Surrogate-model predictions

We ran ML-predicted r2SCAN on interstitial Ta atoms with charge +1 in SiC [P63mc] (4H) and found that its migration barrier is 2.34 eV.